Estimated by a model fitted to DFT

1. Pnma FeB(210) on P4/nmm LaOF(001): ML-r²SCAN+rVV10 (remark: this method failed a lab check: work of separation) separation work 1.04 J m⁻²
2. P-3m1 TiSe₂(0001)/Imma Zn₂SnO₄(101) [spinel (111)]: ML-r²SCAN+rVV10 (remark: this method failed a lab check: work of separation) separation work 0.64 J m⁻²
3. Al(111) bonded to K-terminated cubic perovskite-type KMgF₃(001): ML-r²SCAN+rVV10 (remark: this method failed a lab check: a work of adhesion's change between two substrates) ideal work of separation (W_sep) 0.31 J m⁻²
4. Pmmn Cu₃Sn(021)/Im-3m Fe(100): ML-r²SCAN+rVV10 separation work 3.04 J m⁻²
5. Fm-3m Pt(100) on I4/m Hf5Te4(110): ML-r²SCAN+rVV10 separation work 3.11 J m⁻²
6. P-3m1 Ni₂In₃(10-10)/P6/mmm ThIr₅(11-21): ML-r²SCAN+rVV10 separation work 3.67 J m⁻²
7. Pm-3m MgAu(100)/Pm-3m Ca₃BiN(100): ML-r²SCAN+rVV10 (remark: this method failed a lab check: work of separation) separation work 1.29 J m⁻²
8. Pm-3n Nb₃Te(100)/Fm-3m Cu(100): ML-r²SCAN+rVV10 separation work 3.01 J m⁻²
9. Fm-3m TiN(100)/Cmcm Y₃Ge₄(001): ML-r²SCAN+rVV10 separation work 1.14 J m⁻²
10. Pnma TiB(210)/P6₃/mmc WS₂(0001): ML-r²SCAN+rVV10 (remark: this method failed a lab check: work of separation) separation work 0.75 J m⁻²
11. Cmcm ZrSi₂(001)/Cmce Bi₂TeO₆(010): ML-r²SCAN+rVV10 (remark: this method failed a lab check: work of separation) separation work 3.02 J m⁻²
12. Fm-3m CdF2(111) on R-3m KNdS2(0001): ML-r²SCAN+rVV10 separation work 0.38 J m⁻²
13. R-3c Ni₃C(01-12)/P-31c Ti₆O(0001): ML-r²SCAN+rVV10 separation work 5.25 J m⁻²
14. Cmcm InBr(010)/Pmn2₁ Te₂SO₇(010): ML-r²SCAN+rVV10 separation work 0.19 J m⁻²
15. Im-3m W(100) on R-3m B6As(01-12): ML-r²SCAN+rVV10 (remark: this method failed a lab check: work of separation) separation work 4 J m⁻²
16. RuAl(110) bonded to Si-terminated FeSi-type CoSi(111): ML-r²SCAN+rVV10 (remark: this method has passed no lab check, and failed one on pairs that react) ideal work of separation (W_sep) 3.97 J m⁻²
17. I4/mcm Cr₅B₃(001)/Pm-3m HfIr₃(100): ML-r²SCAN+rVV10 separation work 6.89 J m⁻²
18. I4/m Ti4O5(100) on Pnnm InS(010): ML-r²SCAN+rVV10 (remark: this method failed a lab check: work of separation) separation work 2.13 J m⁻²
19. Rh(001) bonded to W-terminated tungsten carbide-type WC(0001): ML-r²SCAN+rVV10 (remark: this method has passed no lab check, and failed one on pairs that react) ideal work of separation (W_sep) 6.04 J m⁻²
20. P6₃/mmc Mg(0001)/Pm-3m CsCl(110): ML-r²SCAN+rVV10 (remark: this method failed a lab check: work of separation) separation work 0.21 J m⁻²
21. TiAl(101) bonded to rock salt-type CaO(110): ML-r²SCAN+rVV10 (remark: this method failed a lab check: a work of adhesion's change between two substrates) ideal work of separation (W_sep) 2.26 J m⁻²
22. Fm-3m TaC(100)/Fd-3m NdMg₂(100): ML-r²SCAN+rVV10 separation work 2.08 J m⁻²
23. R-3m CdCl2(0001) on P21/m PbTi3O7(001): ML-r²SCAN+rVV10 separation work 0.36 J m⁻²
24. I4/mcm Hf₂Ge(112)/P6₃/mmc MoTe₂(0001): ML-r²SCAN+rVV10 (remark: this method failed a lab check: work of separation) separation work 1.27 J m⁻²